Surrogate-model predictions

## Ta(110)/HfH2(101) stack
estimated r2SCAN+rVV10 results
work of separation: 3.78 J/m²

## Co2MnSn(100)/PtGe2(110) stack
estimated r2SCAN+rVV10 results
work of separation: 3.37 J/m²

## SiO2(110) (I-42d)/Ba2ZrS4(001) stack
estimated r2SCAN+rVV10 results
work of separation: 1.84 J/m²

## Pm-3m ZrRu(100) on Cmc21 BaZnF4(010)
estimated r2SCAN+rVV10 results
remark: this method failed a lab check: work of separation
work of separation: 1.41 J/m²

## I41/a BaMoO4(112) on P-43m Cu3NbS4(100)
estimated r2SCAN+rVV10 results
work of separation: 0.68 J/m²

## CuInSe2(110)/ferroelectric orthorhombic HfO2(110) stack
estimated r2SCAN+rVV10 results
work of separation: 0.81 J/m²

## AlGaAs2(100) [zincblende (110)]/PbS(100) stack
estimated r2SCAN+rVV10 results
work of separation: 0.52 J/m²

## ScVO4(101)/CuInSe2(101) stack
estimated r2SCAN+rVV10 results
work of separation: 0.36 J/m²

## Cr(100)/PtCoO2(0001) stack
estimated r2SCAN+rVV10 results
work of separation: 5.8 J/m²

## YB2(10-11)/TaSi2(0001) stack
estimated r2SCAN+rVV10 results
work of separation: 3.06 J/m²

## film of Re(0001) on rock salt-structured TiN(001)
estimated r2SCAN+rVV10 results
remark: this method has passed no lab check, and failed one on pairs that react
work of separation: 2.41 J/m²

## PbSb2O6(10-12)/hexagonal GaN(11-20) stack
estimated r2SCAN+rVV10 results
work of separation: 1.62 J/m²

## film of CuZn(110) on rock salt-structured ZrN(110)
estimated r2SCAN+rVV10 results
remark: this method has passed no lab check, and failed one on pairs that react
work of separation: 2.59 J/m²

## Th(100)/cubic ZnS(100) stack
estimated r2SCAN+rVV10 results
remark: this method failed a lab check: work of separation
work of separation: 2.36 J/m²

## Fd-3m TiW(100) [bcc (100)] on I4/mmm Mn2Au(103)
estimated r2SCAN+rVV10 results
work of separation: 3.35 J/m²

## Na4OI2(001)/SrHCl(001) stack
estimated r2SCAN+rVV10 results
work of separation: 0.17 J/m²